Rough figures, taken from calculations and perturbed at random

* wurtzite gallium nitride (P6₃mc), Mg(Ga)-Si(Ga) pair: approximate HSE06 association energy for neutral pair from neutral constituents (isolated defects minus complex) 3.03 eV
* 4H-silicon carbide (P6₃mc), Sc(Si)-V(C) pair: approximate HSE06 association energy for Sc(Si)′ + V(C)• -> (Sc(Si)-V(C))× (isolated defects minus complex) 2.8 eV
* alpha-quartz SiO2 (P3221), C on Si's site next to N on O's site: approximate HSE06 association energy for neutral pair from neutral constituents (isolated defects minus complex) 0.91 eV
* diamond cubic silicon (Fd3̄m), As(Si)-Sb(Si) pair: approximate HSE06 association energy for As(Si)• + Sb(Si)• + e⁻ -> (As(Si)-Sb(Si))• (isolated defects minus complex) -0.32 eV
* monoclinic HZO (Pc), Sc(Hf)-Sc(Hf) pair, chemically ordered alloy: approximate HSE06 association energy for Sc(Hf)′ + Sc(Hf)′ -> (Sc(Hf)-Sc(Hf))′′ (isolated defects minus complex) -0.25 eV
* zinc-blende cadmium telluride (F4̄3m), Ga(Cd)-In(Cd) pair: approximate HSE06 association energy for Ga(Cd)• + In(Cd)• + 2 e⁻ -> (Ga(Cd)-In(Cd))× (isolated defects minus complex) 0.3 eV
* rutile germanium dioxide, diffusion of germanium-site tungsten via germanium vacancies, q=-2: approximate r²SCAN energy barrier for migration along [0 0 1] 4.65 eV
* wurtzite aluminum nitride (P6₃mc), Ca(Al)-O(N) pair: approximate HSE06 (remark: at or just beyond a band edge in HSE06) E_CBM - E(0/-2) -0.66 eV
* β-silicon nitride (P6₃/m), C(N)-C(Si) pair: approximate HSE06 E(+1/0) - E_VBM 0.76 eV
* zinc-blende SiGe, B(Ge)-V(Si) pair, chemically ordered alloy: approximate HSE06 E(+1/0) - E_VBM -0.27 eV
* diamond-cubic carbon, cobalt hopping between interstitial positions, q=+1, unpaired electrons: 2: approximate HSE06 three-dimensional migration energy 0.93 eV
* h-boron nitride, V(B)-V(N) pair: approximate HSE06 (remark: the host may rearrange around v_B–v_N(-2)) E(-1/-2) - E_VBM 4.06 eV
* tetragonal SrTiO3 (I4/mcm), vacancy of O next to a vacancy of Ti: approximate HSE06 (remark: sensitive to the host's soft mode; the perfect host can distort, which the reference lacks; v_Ti can rearrange into a lower defect) association energy for Fermi level in the middle of the gap (isolated defects minus complex) 1.28 eV
* zircon-type ZrSiO₄, argon hopping between interstitial positions, q=0: approximate r²SCAN (remark: In r2SCAN a form with the displaced host atom further from the guest, or the host further rearranged, lies up to 0.2 eV below the lowest compact form) energy barrier for migration along [0 0 1] 0.45 eV
* HfO2 (Pca21), La migration by the vacancy mechanism, polar orthorhombic, on Hf's site, paired with a vacancy of Hf, charge -5: approximate r²SCAN (remark: The r2SCAN search in 96 sites also met a path whose top is at only about 2.7 eV) E_mig within the (0 1 0) plane 3.05 eV
* bixbyite indium oxide, boron hopping between interstitial positions, q=+3: approximate HSE06 three-dimensional migration energy 1.39 eV